ScZn2LiS4 [Pmn21] by ML-HSE06 -> high-frequency dielectric constant 4.7
Ga4Cd3BeSi4N12 [C2/m] by ML-r2SCAN -> modulus of rigidity 99 GPa